Surrogate-model predictions

ML-r²SCAN+rVV10 run on BiNbO4(010) on CaPtF6(01-12) finished: work of separation per unit area = 0.3 J m⁻²
ML-r²SCAN+rVV10 run on I41md NbAs(001) on I-42d SiO2(001) (remark: this method failed a lab check: work of separation) finished: work of separation per unit area = 3.1 J m⁻²
ML-r²SCAN+rVV10 run on TiN(001) on a SnO2-terminated BaSnO3(001) substrate (remark: this method failed a lab check: a work of adhesion's change between two substrates) finished: interface separation energy = 2.1 J m⁻²
ML-r²SCAN+rVV10 run on Cr(110) on Sr2PdO3(001) (remark: this method failed a lab check: work of separation) finished: work of separation per unit area = 1.9 J m⁻²